Surrogate-model predictions

[estimated r2SCAN+rVV10] R-3m HgIn(01-12) on I4/mmm Ba2ZrO4(001) (remark: this method failed a lab check: work of separation): work per unit area to separate the interface into two free surfaces = 0.8 J/m2
[estimated r2SCAN+rVV10] cubic Ca(111)/monoclinic Nb2Se(001): work per unit area to separate the interface into two free surfaces = 1.4 J/m2
[estimated r2SCAN+rVV10] trigonal Tm2O2S(01-11)/rhombohedral Bi2Te2S(0001): work per unit area to separate the interface into two free surfaces = 0.3 J/m2
[estimated r2SCAN+rVV10] NaTl-type LiGa(111)/antiperovskite Na3OCl(100) (remark: this method failed a lab check: work of separation): work per unit area to separate the interface into two free surfaces = 1 J/m2
[estimated r2SCAN+rVV10] TaSi2(10−11) (C40 structure) covered by Rh(111) (remark: this method has passed no lab check, and failed one on pairs that react): reversible work per unit area to separate the interface into two free surfaces = 4.7 J/m2
[estimated r2SCAN+rVV10] hexagonal CdSe(0001)A/rhombohedral KSmS2(0001): work per unit area to separate the interface into two free surfaces = 0.3 J/m2
[estimated r2SCAN+rVV10] orthorhombic SiS2(010)/cubic Cs2TeBr6(100): work per unit area to separate the interface into two free surfaces = 0.2 J/m2
[estimated r2SCAN+rVV10] rhombohedral B13C2(0001)/monoclinic MoO2(100): work per unit area to separate the interface into two free surfaces = 3.3 J/m2
[estimated r2SCAN+rVV10] Al2O3(0001) (corundum structure) covered by Y(0001) (remark: this method failed a lab check: a work of adhesion's change between two substrates): reversible work per unit area to separate the interface into two free surfaces = 2.1 J/m2
[estimated r2SCAN+rVV10] P6422 TaSi2(10-11) on Pm-3m Sc3InN(110): work per unit area to separate the interface into two free surfaces = 2.7 J/m2
[estimated r2SCAN+rVV10] tetragonal AlInP2(001) [zincblende (100)]/cubic SrTiO3(110): work per unit area to separate the interface into two free surfaces = 0.8 J/m2
[estimated r2SCAN+rVV10] bcc Ta(110)/pyrochlore Bi2Ru2O7(111): work per unit area to separate the interface into two free surfaces = 4.9 J/m2
[estimated r2SCAN+rVV10] cubic TmAu(111)/orthorhombic V6Si5(110): work per unit area to separate the interface into two free surfaces = 2.9 J/m2
[estimated r2SCAN+rVV10] fcc Au(100)/orthorhombic FeP2(001) (remark: this method failed a lab check: work of separation): work per unit area to separate the interface into two free surfaces = 2.3 J/m2
[estimated r2SCAN+rVV10] fcc Cu(100)/tetragonal TiGa3(112): work per unit area to separate the interface into two free surfaces = 2.9 J/m2
[estimated r2SCAN+rVV10] Pm-3m Pd3Sn(100) on P-3m1 Ag2F(10-10): work per unit area to separate the interface into two free surfaces = 1.8 J/m2
[estimated r2SCAN+rVV10] trigonal TiSe2(0001)/cubic CaSe(100) (remark: this method failed a lab check: work of separation): work per unit area to separate the interface into two free surfaces = 0.4 J/m2
[estimated r2SCAN+rVV10] A15 Cr3Si(100)/cubic PbSe(100) (remark: this method failed a lab check: work of separation): work per unit area to separate the interface into two free surfaces = 2.3 J/m2
[estimated r2SCAN+rVV10] AlB2-type ThNi2(0001)/rock-salt HoN(100) (remark: this method failed a lab check: work of separation): work per unit area to separate the interface into two free surfaces = 2.4 J/m2
[estimated r2SCAN+rVV10] TiSi2(010) (Cmcm)/orthorhombic Ag3PSe4(110) (remark: this method failed a lab check: work of separation): work per unit area to separate the interface into two free surfaces = 1.7 J/m2
[estimated r2SCAN+rVV10] I4/mmm Pt2Si(101) on Fd-3m NdMg2(110): work per unit area to separate the interface into two free surfaces = 3 J/m2
[estimated r2SCAN+rVV10] I4/mmm Mn2Au(001) on Fm-3m YSe(100): work per unit area to separate the interface into two free surfaces = 1.6 J/m2
[estimated r2SCAN+rVV10] NiSi2(110) (fluorite structure) covered by Sc(0001) (remark: this method has passed no lab check, and failed one on pairs that react): reversible work per unit area to separate the interface into two free surfaces = 3.8 J/m2
[estimated r2SCAN+rVV10] tetragonal SrNb4O6(001)/cubic Rb2Se(111) (remark: this method failed a lab check: work of separation): work per unit area to separate the interface into two free surfaces = 0.4 J/m2
[estimated r2SCAN+rVV10] orthorhombic Ag3Sn(021)/tetragonal TaO2(101): work per unit area to separate the interface into two free surfaces = 1.5 J/m2
[estimated r2SCAN+rVV10] WC-type MoP(10-11)/orthorhombic CsS(011) (remark: this method failed a lab check: work of separation): work per unit area to separate the interface into two free surfaces = 0.7 J/m2
[estimated r2SCAN+rVV10] Mo(110) on W2B(101) (CuAl2 structure) (remark: this method has passed no lab check, and failed one on pairs that react): reversible work per unit area to separate the interface into two free surfaces = 5.5 J/m2
[estimated r2SCAN+rVV10] rhombohedral Bi(0001)/cubic ScPt3(100): work per unit area to separate the interface into two free surfaces = 2.2 J/m2
[estimated r2SCAN+rVV10] cubic ZrN(100)/rhombohedral BaTiF6(11-20) (remark: this method failed a lab check: work of separation): work per unit area to separate the interface into two free surfaces = 1.3 J/m2
[estimated r2SCAN+rVV10] AlB2-type YSi2(10-10)/L10 MnPt(101): work per unit area to separate the interface into two free surfaces = 2.9 J/m2
[estimated r2SCAN+rVV10] fcc Cu(111)/orthorhombic Ca3SiO(110) (remark: this method failed a lab check: work of separation): work per unit area to separate the interface into two free surfaces = 1.8 J/m2
[estimated r2SCAN+rVV10] rutile RuO2(100)/cubic ZrRu(110): work per unit area to separate the interface into two free surfaces = 5.1 J/m2